Task: estimate the ML-HSE06 with spin–orbit coupling result for In0.875Ga0.125As/In0.875Ga0.125As0.375P0.625 on GaSb(001) (remark: this method failed a lab check).
Answer: conduction-band offset (In₀.₈₇₅Ga₀.₁₂₅As₀.₃₇₅P₀.₆₂₅ minus In₀.₈₇₅Ga₀.₁₂₅As) 0.29 eV

Task: estimate the ML-HSE06 with spin–orbit coupling result for In0.75Al0.25As/InP on AlAs0.25Sb0.75(001) (remark: this method failed a lab check).
Answer: conduction-band offset (InP minus In₀.₇₅Al₀.₂₅As) 0.14 eV

Q: What does ML-HSE06 with spin–orbit coupling give for the interface of Si₁₋ₓGeₓ (x = 0.90625) with ZnS₁₋ₓTeₓ (x = 0.5), (001) orientation, at the in-plane lattice constant of Si (remark: this method failed a lab check)?
A: The conduction-band offset (ZnS₀.₅Te₀.₅ minus Si₀.₀₉₃₇₅Ge₀.₉₀₆₂₅) is 0.22 eV.

Task: estimate the ML-HSE06 with spin–orbit coupling result for the interface of In₀.₃₁₂₅Ga₀.₆₈₇₅As₀.₁₂₅Sb₀.₈₇₅ with In₀.₆₈₇₅Al₀.₁₂₅Ga₀.₁₈₇₅As, (001) orientation, at the in-plane lattice constant of GaAs₀.₃₁₂₅Sb₀.₆₈₇₅ (remark: this method failed a lab check).
Answer: conduction-band offset (In₀.₆₈₇₅Al₀.₁₂₅Ga₀.₁₈₇₅As minus In₀.₃₁₂₅Ga₀.₆₈₇₅As₀.₁₂₅Sb₀.₈₇₅) -0.54 eV

Task: estimate the ML-HSE06 with spin–orbit coupling result for the interface of AlAs₁₋ₓPₓ (x = 0.25) with In₀.₁₂₅Ga₀.₈₇₅As₀.₉₃₇₅P₀.₀₆₂₅, (001) orientation, at the in-plane lattice constant of GaAs (remark: this method failed a lab check).
Answer: conduction-band offset (In₀.₁₂₅Ga₀.₈₇₅As₀.₉₃₇₅P₀.₀₆₂₅ minus AlAs₀.₇₅P₀.₂₅) -0.09 eV

Task: estimate the ML-HSE06 with spin–orbit coupling result for the interface of InₓGa₁₋ₓP (x = 0.5) with Al₀.₃₁₂₅Ga₀.₆₈₇₅As₀.₄₃₇₅Sb₀.₅₆₂₅, (110) orientation, at the in-plane lattice constant of InP (remark: this method failed a lab check).
Answer: conduction-band offset (Al₀.₃₁₂₅Ga₀.₆₈₇₅As₀.₄₃₇₅Sb₀.₅₆₂₅ minus In₀.₅Ga₀.₅P) 0.51 eV

Q: What does ML-HSE06 with spin–orbit coupling give for the interface of Si₁₋ₓGeₓ (x = 0.90625) with InₓGa₁₋ₓAs (x = 0.9375), (001) orientation, at the in-plane lattice constant of In₀.₂₅Ga₀.₇₅As (remark: this method failed a lab check)?
A: The conduction-band offset (In₀.₉₃₇₅Ga₀.₀₆₂₅As minus Si₀.₀₉₃₇₅Ge₀.₉₀₆₂₅) is -0.43 eV.

Q: What does ML-HSE06 with spin–orbit coupling give for the interface of GaAs with InAs₁₋ₓPₓ (x = 0.875), (110) orientation, at the in-plane lattice constant of GaSb (remark: this method failed a lab check)?
A: The conduction-band offset (InAs₀.₁₂₅P₀.₈₇₅ minus GaAs) is 0.30 eV.

Q: What does ML-HSE06 with spin–orbit coupling give for the interface of InₓGa₁₋ₓAs (x = 0.25) with InₓAl₁₋ₓP (x = 0.3125), (001) orientation, at the in-plane lattice constant of GaAs (remark: this method failed a lab check)?
A: The conduction-band offset (In₀.₃₁₂₅Al₀.₆₈₇₅P minus In₀.₂₅Ga₀.₇₅As) is 0.24 eV.

Task: estimate the ML-HSE06 with spin–orbit coupling result for the interface of Al₀.₅₆₂₅Ga₀.₄₃₇₅As₀.₄₃₇₅Sb₀.₅₆₂₅ with In₀.₅₆₂₅Ga₀.₄₃₇₅As₀.₆₂₅P₀.₃₇₅, (001) orientation, at the in-plane lattice constant of AlSb (remark: this method failed a lab check).
Answer: conduction-band offset (In₀.₅₆₂₅Ga₀.₄₃₇₅As₀.₆₂₅P₀.₃₇₅ minus Al₀.₅₆₂₅Ga₀.₄₃₇₅As₀.₄₃₇₅Sb₀.₅₆₂₅) -0.80 eV

Task: estimate the ML-HSE06 with spin–orbit coupling result for Si0.59375Ge0.28125Sn0.125/Zn0.0625Mg0.9375S on Ge0.90625Sn0.09375(110) (remark: this method failed a lab check).
Answer: conduction-band offset (Zn₀.₀₆₂₅Mg₀.₉₃₇₅S minus Si₀.₅₉₃₇₅Ge₀.₂₈₁₂₅Sn₀.₁₂₅) 0.59 eV

Q: What does ML-HSE06 with spin–orbit coupling give for the interface of In₀.₄₃₇₅Al₀.₅₆₂₅As₀.₃₇₅Sb₀.₆₂₅ with InₓGa₁₋ₓSb (x = 0.3125), (110) orientation, at the in-plane lattice constant of InAs (remark: this method failed a lab check)?
A: The conduction-band offset (In₀.₃₁₂₅Ga₀.₆₈₇₅Sb minus In₀.₄₃₇₅Al₀.₅₆₂₅As₀.₃₇₅Sb₀.₆₂₅) is -0.17 eV.